{"compound": "ordered LiTa0.75Nb0.25O3", "space_group": "R3, no. 146", "system": "W at the Nb position, optimal growth conditions for forming the defect", "method": "ML-r2SCAN with HSE06 band edges", "remark": "further charges may be stable", "formation energy with Fermi level in mid gap [eV]": -1.41}
{"compound": "HfGe2N4", "space_group": "P-3m1, no. 164", "system": "N-on-Ge antisite, optimal growth conditions for forming the defect", "method": "ML-r2SCAN with HSE06 band edges", "remark": "further charges may be stable", "formation energy with Fermi level in mid gap [eV]": 6.56}
{"compound": "ordered Cd0.5Hg0.5Se", "space_group": "Pna21, no. 33", "system": "Li at the Hg position", "method": "an ML model of the study of a defect (r2SCAN+rVV10, against HSE06's band edges, with one trapped carrier's self-interaction removed)", "remark": "further charges may be stable", "defect's formation energy in mid-gap, under the growth that favours it [eV]": 0.35}
{"compound": "Y10S19", "space_group": "P42/n", "system": "P on S's site, in the growth that favours it most", "method": "ML-r2SCAN with HSE06 band edges", "remark": "further charges may be stable", "formation energy with Fermi level in mid gap [eV]": 1.15}
{"compound": "Ga4SnSb2Te", "space_group": "I-42m, no. 121", "system": "Ca at an interstitial site", "method": "an ML model of the study of a defect (r2SCAN+rVV10, against HSE06's band edges)", "remark": "further charges may be stable", "defect's formation energy in mid-gap, under the growth that favours it [eV]": 2.34}
{"compound": "Y2SiO5", "space_group": "C2/c", "system": "C on Si's site", "method": "an ML model of the study of a defect (r2SCAN, against HSE06's band edges)", "remark": "further charges may be stable", "defect's formation energy in mid-gap, under the growth that favours it [eV]": 1.89}
{"compound": "LaMoN3 (lanthanum molybdenum nitride)", "space_group": "Ama2, no. 40", "system": "N monovacancy, optimal growth conditions for forming the defect", "method": "ML-r2SCAN with HSE06 band edges", "remark": "further charges may be stable", "formation energy with Fermi level in mid gap [eV]": -0.13}
{"compound": "ordered SiTe1.25Se0.75", "space_group": "I-4c2, no. 120", "system": "F at the Te position", "method": "an ML model of the study of a defect (r2SCAN, against HSE06's band edges)", "remark": "further charges may be stable", "defect's formation energy in mid-gap, under the growth that favours it [eV]": 1.62}
{"compound": "ordered Ba0.5Ca0.5O", "space_group": "Cmcm, no. 63", "system": "Br at the O position, optimal growth conditions for forming the defect", "method": "ML-r2SCAN with HSE06 band edges", "remark": "further charges may be stable", "formation energy with Fermi level in mid gap [eV]": 0.43}
{"compound": "iron ditelluride", "space_group": "Pnnm, no. 58", "system": "Mn at the Fe position", "method": "an ML model of the study of a defect (r2SCAN, against HSE06's band edges)", "remark": "further charges may be stable", "defect's formation energy in mid-gap, under the growth that favours it [eV]": 0.57}
{"compound": "LiScGeO4", "space_group": "P4122, no. 91", "system": "Sb at the Ge position", "method": "an ML model of the study of a defect (r2SCAN, against HSE06's band edges)", "remark": "further charges may be stable", "defect's formation energy in mid-gap, under the growth that favours it [eV]": -0.23}
{"compound": "CsPt2Se3", "space_group": "R-3m", "system": "interstitial H", "method": "an ML model of the study of a defect (r2SCAN+rVV10, against HSE06's band edges)", "remark": "further charges may be stable", "defect's formation energy in mid-gap, under the growth that favours it [eV]": 1.59}
{"compound": "CaBe5P4 (calcium beryllium phosphide)", "space_group": "R3m, no. 160", "system": "Ca monovacancy, optimal growth conditions for forming the defect", "method": "ML-r2SCAN+rVV10 with HSE06 band edges", "remark": "further charges may be stable", "formation energy with Fermi level in mid gap [eV]": 0.54}
{"compound": "Ca2MgO3 (calcium magnesium oxide)", "space_group": "P-3m1, no. 164", "system": "Ni at the Mg position, optimal growth conditions for forming the defect", "method": "ML-r2SCAN with HSE06 band edges", "remark": "further charges may be stable", "formation energy with Fermi level in mid gap [eV]": 0.19}
{"compound": "ordered Ga0.5Al0.5Sb0.5As0.5", "space_group": "R3m, no. 160", "system": "Cu at an interstitial site", "method": "an ML model of the study of a defect (r2SCAN, against HSE06's band edges)", "remark": "further charges may be stable", "defect's formation energy in mid-gap, under the growth that favours it [eV]": 1.23}
{"compound": "Fr2KYCl6 (francium potassium yttrium chloride)", "space_group": "Fm-3m, no. 225", "system": "Dy at the Y position, optimal growth conditions for forming the defect", "method": "ML-r2SCAN+rVV10 with HSE06 band edges", "remark": "further charges may be stable", "formation energy with Fermi level in mid gap [eV]": -0.08}